Estimated by a model fitted to DFT

B2 VTc(100)/cubic BaTe(100) interface | ML-predicted r²SCAN+rVV10 (remark: this method failed a lab check: work of separation) | work of separation: 1.51 J/m²
fcc Cu(111)/tetragonal MoO<sub>2</sub>(101) interface | ML-predicted r²SCAN+rVV10 | work of separation: 1.7 J/m²
hexagonal Pd<sub>2</sub>Si(0001)/fcc Ag(111) interface | ML-predicted r²SCAN+rVV10 | work of separation: 2.24 J/m²
tetragonal BiOI(001)/rhombohedral NaErS<sub>2</sub>(10-14) interface | ML-predicted r²SCAN+rVV10 | work of separation: 0.34 J/m²
hexagonal YCu<sub>5</sub>(11-21)/hexagonal MoS<sub>2</sub>(0001) interface | ML-predicted r²SCAN+rVV10 (remark: this method failed a lab check: work of separation) | work of separation: 1.25 J/m²
P-3m1 Nd2O2Se(0001) on Pmn21 AgCd2GaS4(010) | ML-predicted r²SCAN+rVV10 | work of separation: 0.9 J/m²
Fdd2 Y3Ge5(010) on P-3m1 BaMg2As2(10-11) | ML-predicted r²SCAN+rVV10 (remark: this method failed a lab check: work of separation) | work of separation: 0.74 J/m²
fcc Cu(111)/orthorhombic IrGe(101) interface | ML-predicted r²SCAN+rVV10 | work of separation: 3.1 J/m²